Machine-learning estimates, not calculations

Crystal & System & Method & Pairing energy (positive if bound) for C$_{Zr}$[0] + C$_{i}$[0] ⇌ (C$_{Zr}$-C$_{i}$)[0] [eV] \\
\hline
m-ZrO$_2$ & C–C defect pair (C$_{i}$–C$_{Zr}$) & surrogate hybrid DFT (HSE06) & 3.44 \\